Estimated by a model fitted to DFT

Formula, System, Method, Reaction energy gain for In_C(0) + Mg_Si(-1) → In_C–Mg_Si(-1) [eV]
4H-SiC, Mg_Si substitutional defect and In at a site normally held by C side by side, ML-predicted HSE06, 1.87